Machine-learning estimates, not calculations

{"compound": "Fm-3m Rh(111)/Pm-3m MgAg(100) junction", "method": "estimated r2SCAN+rVV10", "work of separation (WoS) [J m-2]": 3.41}
{"compound": "Pm-3n Nb3Ge(110) on P42/mnm MoO2(001)", "method": "estimated r2SCAN+rVV10", "work of separation (WoS) [J m-2]": 3.62}
{"compound": "P6_3/mmc Ru(0001)/P6_3/mcm Hf5Al3N(0001) junction", "method": "estimated r2SCAN+rVV10", "work of separation (WoS) [J m-2]": 4.73}
{"compound": "Be(0001) on MoO3(100) (molybdite structure)", "method": "estimated r2SCAN+rVV10", "remark": "this method failed a lab check: a work of adhesion's change between two substrates", "interfacial cleavage energy [J m-2]": 2.58}
{"compound": "Cmcm Zr3AlN(021)/P4/mbm Nb3B2(100) junction", "method": "estimated r2SCAN+rVV10", "work of separation (WoS) [J m-2]": 4.32}
{"compound": "Ima2 Ba2In2O5(100)/P6_3/mmc InGaO3(11-20) junction", "method": "estimated r2SCAN+rVV10", "work of separation (WoS) [J m-2]": 2.4}
{"compound": "P2_1/m ZrTe3(001)/Ia-3 Mg3P2(100) junction", "method": "estimated r2SCAN+rVV10", "remark": "this method failed a lab check: work of separation", "work of separation (WoS) [J m-2]": 0.39}
{"compound": "P2_1/m PbTi3O7(001)/Pmn2_1 Cu2MgSiSe4(010) junction", "method": "estimated r2SCAN+rVV10", "work of separation (WoS) [J m-2]": 0.66}
{"compound": "P2_1/m ZrSe3(101)/Pm-3m SrTiO3(100) junction", "method": "estimated r2SCAN+rVV10", "work of separation (WoS) [J m-2]": 0.53}
{"compound": "P6/mmm YCo5(11-21) on Fd-3m PrMg2(110)", "method": "estimated r2SCAN+rVV10", "work of separation (WoS) [J m-2]": 3.05}
{"compound": "Pm-3n Nb3Ge(110)/Pca2_1 ZrO2(110) junction", "method": "estimated r2SCAN+rVV10", "remark": "this method failed a lab check: work of separation", "work of separation (WoS) [J m-2]": 2.5}
{"compound": "Fm-3m CdO(100)/P6_3mc CdS(11-20) junction", "method": "estimated r2SCAN+rVV10", "work of separation (WoS) [J m-2]": 0.54}
{"compound": "Pm-3m YMg(110)/I4/m Nb5Se4(110) junction", "method": "estimated r2SCAN+rVV10", "work of separation (WoS) [J m-2]": 1.81}
{"compound": "P6_3/mmc C(0001)/P6_3/mmc Cr2AlC(10-10) junction", "method": "estimated r2SCAN+rVV10", "work of separation (WoS) [J m-2]": 0.3}
{"compound": "Pnma BaBr2(101)/Immm LiC(101) junction", "method": "estimated r2SCAN+rVV10", "work of separation (WoS) [J m-2]": 0.33}
{"compound": "Pnnm Bi2O2S(011)/R-3m RbLaO2(0001) junction", "method": "estimated r2SCAN+rVV10", "work of separation (WoS) [J m-2]": 0.65}